Within ML-DFT-r2SCAN, monoclinic Li2InGe4O10(OH) [P2_1/m, #11] is found to have an effective hole mass of 6.6 m₀.
Within ML-r2SCAN+rVV10, C16H12N6Pd [P21/c] is found to have an effective hole mass of 5.1 m₀.
Within ML-r2SCAN+rVV10, C12H28Bi6MnO6 [P-1] is found to have an effective hole mass of 10.5 m₀.
Within ML-r2SCAN+rVV10, orthorhombic La2MgMnSe5 [Cmc2_1, #36] is found to have an effective hole mass of 1.68 m₀.
tetragonal (NH4)2V3S8 [P4bm, #100] was studied in ML-r2SCAN+U+rVV10, where its effective hole mass equals 4.8 m₀.
Within ML-r2SCAN+rVV10, triclinic C12H12P2 [P-1, #2] is found to have an effective hole mass of 4.9 m₀.
monoclinic C8H5NO8U [C2/c, #15] was studied in ML-r2SCAN+rVV10, where its effective hole mass equals 8.6 m₀.
Within ML-r2SCAN+rVV10, tetragonal Cs2PaOCl5 [I4mm, #107] is found to have an effective hole mass of 3.6 m₀.